{"compound": "ScNiSi on GaAs(001)", "method": "ML-r2SCAN", "areal energy density of the interface [J m-2]": 0.33}
{"compound": "VNi2Ga deposited on CdTe(001)", "method": "ML-r2SCAN", "areal energy density of the interface [J m-2]": 0.83}
{"compound": "ScB12 deposited on Si(110), with P segregated at the interface", "method": "ML-r2SCAN", "areal energy density of the interface [J m-2]": 1.04}
{"compound": "HfAl3 on c-BN(001)", "method": "ML-r2SCAN", "areal energy density of the interface [J m-2]": 2.90}
{"compound": "YPd3 deposited on CdSe(10-10)", "method": "ML-r2SCAN", "areal energy density of the interface [J m-2]": 0.08}
{"compound": "LaTe deposited on AlGaSb2(110)", "method": "ML-r2SCAN", "areal energy density of the interface [J m-2]": 0.13}
{"compound": "ScIr deposited on GaN(10-10)", "method": "ML-r2SCAN", "areal energy density of the interface [J m-2]": 0.54}
{"compound": "Ta2Si deposited on AlN(0001)", "method": "ML-r2SCAN", "areal energy density of the interface [J m-2]": 2.74}
{"compound": "BaSi deposited on 6H-SiC(000-1)", "method": "ML-r2SCAN", "areal energy density of the interface [J m-2]": 1.78}
{"compound": "Mg deposited on AlN(000-1)", "method": "ML-r2SCAN", "areal energy density of the interface [J m-2]": 1.32}
{"compound": "LaIr5 deposited on β-Ga2O3(100)", "method": "ML-r2SCAN", "areal energy density of the interface [J m-2]": -0.77}
{"compound": "Pt5Ga3 deposited on AlN(000-1)", "method": "ML-r2SCAN", "areal energy density of the interface [J m-2]": 1.58}
{"compound": "Au3Zn deposited on AlN(0001)", "method": "ML-r2SCAN", "areal energy density of the interface [J m-2]": 1.51}
{"compound": "RhSi deposited on BP(001)", "method": "ML-r2SCAN", "areal energy density of the interface [J m-2]": 1.33}
{"compound": "MgY on AlAs(110)", "method": "ML-r2SCAN", "areal energy density of the interface [J m-2]": -1.19}
{"compound": "ZrNi2Si2 deposited on ZnO(0001)", "method": "ML-r2SCAN", "areal energy density of the interface [J m-2]": -1.57}
{"compound": "Zr5Si3 deposited on β-Ga2O3(001)", "method": "ML-r2SCAN", "areal energy density of the interface [J m-2]": -1.99}
{"compound": "VPt deposited on AlN(0001)", "method": "ML-r2SCAN", "areal energy density of the interface [J m-2]": 2.08}
{"compound": "VZn3 on AlSb(110)", "method": "ML-r2SCAN", "areal energy density of the interface [J m-2]": 0.93}
{"compound": "Y deposited on ZnO(0001)", "method": "ML-r2SCAN", "areal energy density of the interface [J m-2]": -7.10}
{"compound": "Ta3Au deposited on CdSe(000-1)", "method": "ML-r2SCAN", "areal energy density of the interface [J m-2]": 0.48}
{"compound": "Rh deposited on α-Ga2O3(0001)", "method": "ML-r2SCAN", "areal energy density of the interface [J m-2]": 2.26}
{"compound": "Zr3Fe on InGaAs2(110)", "method": "ML-r2SCAN", "areal energy density of the interface [J m-2]": -0.73}
{"compound": "WC deposited on InGaP2(001)", "method": "ML-r2SCAN", "areal energy density of the interface [J m-2]": 2.15}
{"compound": "La2Sb deposited on InAs(110)", "method": "ML-r2SCAN", "areal energy density of the interface [J m-2]": -1.56}
{"compound": "TiC on AlGaN2(10-10)", "method": "ML-r2SCAN", "areal energy density of the interface [J m-2]": 0.71}
{"compound": "ErSb deposited on Si(001)", "method": "ML-r2SCAN", "areal energy density of the interface [J m-2]": 1.07}
{"compound": "Zr5Si3 on c-BN(001)", "method": "ML-r2SCAN", "areal energy density of the interface [J m-2]": 3.40}
{"compound": "MgEr deposited on InP(001)", "method": "ML-r2SCAN", "areal energy density of the interface [J m-2]": -1.91}
{"compound": "Fe3Ga deposited on CdZnTe2(110)", "method": "ML-r2SCAN", "areal energy density of the interface [J m-2]": 2.09}
{"compound": "ScNiSi deposited on CdZnTe2(001)", "method": "ML-r2SCAN", "areal energy density of the interface [J m-2]": 0.31}
{"compound": "RhSn deposited on F-terminated diamond(001)", "method": "ML-r2SCAN", "areal energy density of the interface [J m-2]": -3.00}